Machine-learning estimates for materials that may not exist:

monoclinic Sr5As8 (C2/m), V_{Sr} migration, ion charge: 2, path: the easiest / ML-HSE06 on a learned potential's paths / activation barrier for hopping 1.2 eV
Cr in Ni at 600 K / ML-DFT (r2SCAN) / free energy change per solute atom on segregation from the bulk to grain boundaries -0.2 eV
orthorhombic NiBaS2 (Pmn21) / ML-hybrid DFT (HSE06) / electronic dielectric constant 6.3
orthorhombic Sc5Si4(100) surface (Pnma) / ML-DFT (r2SCAN) / E_surf 1.4 J/m^2
orthorhombic LiC(101) on cubic Ag(111) / ML-r2SCAN+rVV10 (remark: this method failed a lab check) / ideal work of separation 0.8 J/m^2
PdBi2 contact on InAs(001) / ML-DFT (r2SCAN) / interfacial energy σ 0.7 J/m^2
triclinic LaCd6AgIr2O14 (P-1) / ML-DFT (r2SCAN) / electron band mass 5 m₀
orthorhombic Dy4YHf3Fe6Ni2 (Pmm2) / ML-DFT (r2SCAN) / room-temperature resistivity 90 μΩ cm
calcium-zirconium amorphous alloy (85 at.% Ca and 15 at.% Zr) / ML-DFT (r2SCAN) (remark: a learned potential made the glass) / ρ 2.0 g/cm³
a-Al31.9Si9.6Y2.2O28.1N28.1 / ML-r2SCAN+rVV10 (remark: a learned potential made the glass) / ρ 3.2 g/cm³
V3Pt on InAlAs2(001) / ML-r2SCAN with HSE06 band edges (remark: this method failed a lab check) / φ_Bn 0.6 eV
trigonal Ca3CuIn2 (P-3m1) / ML-DFT (r2SCAN) / B_0 39 GPa
monoclinic SrSn3S4 (Pm), P substituting for S, at the allowed chemical potentials that minimize its formation energy / ML-r2SCAN+rVV10 with HSE06 band edges (remark: further charges may be stable) / formation energy (E_F = E_g/2) 0.5 eV
Sn-terminated SrSnO3(010) (orthorhombic perovskite structure)–Al(111) interface / ML-r2SCAN+rVV10 with HSE06 band edges / φ_Bn 0.2 eV
hexagonal BiTiClF6 (P63/mmc) / ML-DD-r2SCANH with spin-orbit coupling / estimated VBM–CBM gap 5.6 eV
monoclinic P2Se3O11 (P21/c) / ML-DFT (r2SCAN) / shear modulus μ 16 GPa